# Properties predicted by machine learning (not first-principles results)

Compound	Symmetry	Functional	Estimated band gap [eV]
monoclinic Hg5Tc2O12	C2/m	ML-r2SCAN meta-GGA	1.35
monoclinic K2Cu5(OH)4Cl8·2H2O	Pc	ML-r2SCAN+U	1.80
SnMo2Se7	C2/c	ML-r2SCAN+rVV10	0.46
orthorhombic Fe4PdCu3	Pmm2	ML-r2SCAN meta-GGA	0.00
orthorhombic Ag3Pd	Cmcm	ML-r2SCAN meta-GGA	0.00
monoclinic Hf4AgP	C2/c	ML-r2SCAN meta-GGA	0.00
monoclinic ZrPd6Nb4	Cm	ML-r2SCAN meta-GGA	0.00
monoclinic SrLaNiSbO6	Pc	ML-r2SCAN+U	3.54